crystal & space group & system & functional & remark & result \\
\hline
N₄PtSr₈(001) surface & P4mm & - & ML-r2SCAN & - & work function 2.7 eV \\
tetragonal CrO₂ (101)/tetragonal Ni₂B (211) interface, lattice match 4 & - & - & ML-r2SCAN+rVV10 & this method failed a lab check & ideal work of separation (W_sep) 2.7 J/m2 \\
Ag₂BaSSe₃Si & Cm & - & ML-r2SCAN+rVV10 & without LO-TO splitting & top zone-centre optical mode 495 cm-1 \\
Na₆O₉Se₂ & Fm-3m & - & ML-r2SCAN+U & - & hole effective mass 19 m_0 \\
K₂Se₅Th₂(110) surface & Cmc2₁ & - & ML-r2SCAN+rVV10 & - & surface energy 0.5 J/m2 \\
AlAs0.6875P0.3125/GaP0.625Sb0.375 on In0.0625Al0.9375P(001) & - & - & ML-HSE06 + spin-orbit coupling & this method failed a lab check & barrier height for electrons going from the first layer to the second layer 0.3 eV \\
I4/mmm MoSi2(110) on P21/c NdPO4(010) & - & - & ML-r2SCAN+rVV10 & this method failed a lab check & ideal work of separation (W_sep) 0.7 J/m2 \\
PuTe₃Tl₂ & Pnma & - & ML-r2SCAN+rVV10 & - & enthalpy of formation -0.8 eV/atom \\
amorphous SiO₂/HfO₂ stack with an oxide layer whose cations are 75% niobium and 25% zirconium & - & - & ML-r2SCAN & a learned potential made the glass; this method failed a lab check; the HfO2 is largely crystalline & Vt shift -0.16 V \\
Al & P6₃/mmc & single gallium impurity atom & ML-r2SCAN & - & solution energy relative to the elemental solute 0.4 eV \\
monolayer WSSe (S side down) on TiC(100) & - & - & ML-r2SCAN+rVV10 & - & unrelaxed interfacial cleavage energy 0.4 J/m2 \\
ORaSZn & Cmcm & - & ML-r2SCAN & - & estimated band gap 2.7 eV \\
AsO₅Pa & Immm & - & ML-HSE06 & - & optical dielectric constant 3.9 \\
Sr₃Te₅W & Pm & - & ML-r2SCAN & - & Drude plasma frequency 0.8 eV \\
ordered GeTe₀.₈₇₅Se₀.₁₂₅ & R3m & - & ML-r2SCAN+rVV10 & - & bulk modulus B0 36 GPa \\
ordered Mg₀.₂₅Zn₀.₇₅O & Pmn2₁ & Cu(Mg) & ML-r2SCAN with HSE06 band edges & further charges may be stable & acceptor level (0/-) above Ev 3.1 eV \\